README: all listed values are machine-learned estimates of what the stated method would give and should not be cited as calculations or measurements. Some random noise has been added.

This section concerns a rhenium–carbon defect pair (Re_Cd–C_Te) in zinc-blende CdTe (F-43m, No. 216), whose binding energy Eb (isolated defects minus complex) for neutral pair from neutral constituents in ML-hybrid DFT (HSE06) is 3.22 eV.
The E_bind (neutral defects, energy cost of separating the pair) for the tellurium–antimony complex (Te_O–Sb_O) in wurtzite zinc oxide, according to ML-hybrid DFT (HSE06), is 0.7 eV.
Next is the titanium–selenium complex (Tiᵢ–Se_O) in A-lanthanum(III) oxide, where ML-hybrid DFT (HSE06) puts the binding energy (positive if they attract) (between neutral defects) at 0.2 eV.
Method: ML-hybrid DFT (HSE06); property: binding energy (positive if they attract) (between neutral defects); structure: the Si-Nb pair (Si_Cu–Nb_Cu) in cuprite Cu2O; value: about 2.4 eV.
The entry for Sb substituting for O next to a B interstitial defect in monoclinic Ga2O3 records the ML-hybrid DFT (HSE06) pair binding energy (neutral pair from neutral constituents, positive if bound) as 0.61 eV.
If ML-hybrid DFT (HSE06) is used for Si on Sb's site next to interstitial vanadium in zinc-blende GaSb (F-43m), the resulting complex binding energy for neutral pair from neutral constituents (isolated defects minus complex) is 0.8 eV.
Entry for a vacancy of N next to Nb on B's site in h-BN (P63/mmc): ML-hybrid DFT (HSE06) complex binding energy (positive means attraction) for neutral defects = 5.0 eV.
[ML-hybrid DFT (HSE06)] The binding energy (> 0 is attractive) for neutral pair from neutral constituents for a Li interstitial defect neighboring vanadium incorporated on the Ca sublattice in fluorite CaF2 is 1.05 eV.
